compound; method; remark; work per unit area to separate the interface without relaxation [J m⁻²]
interface between largely disordered BeTi and Al2O3, interfacial oxygen 2 nm⁻²; ML-r²SCAN; a learned potential made the glass; 3.6
interface between ZrZn and Al2O3; ML-r²SCAN; a learned potential made the glass; 2.1